Estimated by a model fitted to DFT

ML-r²SCAN+rVV10 gives a film of ZrN (100) [Fm-3m] on BaMg2Sb2 (0001) [P-3m1] (remark: this method failed a lab check: work of separation) a work of separation of 1 J/m². ML-r²SCAN+rVV10 gives a film of YbSi2 (11-20) [P6/mmm] on HfH2 (112) [I4/mmm] a work of separation of 1.8 J/m². ML-r²SCAN+rVV10 gives R-3m B(10-11) on P-3m1 BaMg2Bi2(0001) a work of separation of 2.1 J/m². ML-r²SCAN+rVV10 gives Rh(111) on Ti2N(110) (anti-rutile structure) (remark: this method has passed no lab check, and failed one on pairs that react) a work of separation of 4.6 J/m². ML-r²SCAN+rVV10 gives a film of ZnTe (111)B [F-43m] on GaSb (111)B [F-43m] a work of separation of 0.6 J/m². ML-r²SCAN+rVV10 predicts that a film of Pt3Si (11-1) [C2/m] on Bi2Se3 (0001) [R-3m] (remark: this method failed a lab check: work of separation) has a work of separation of 0.9 J/m². ML-r²SCAN+rVV10 predicts that a film of Rh (110) [Fm-3m] on Nb5Se4 (110) [I4/m] has a work of separation of 2.7 J/m². ML-r²SCAN+rVV10 predicts that the antifluorite-type Li2O (111)/V (110) interface (remark: this method failed a lab check: a work of adhesion's change between two substrates) has a work of separation of 0.8 J/m².